{"formula": "CdZnTe2 (110)–RuAl interface", "xc": "ML-r2SCAN with HSE06 band edges", "remark": "this method failed a lab check", "n-type Schottky barrier [eV]": 0.65}
{"formula": "SiGe (001)–ScAu interface", "xc": "ML-r2SCAN with HSE06 band edges", "remark": "this method failed a lab check", "n-type Schottky barrier [eV]": 0.30}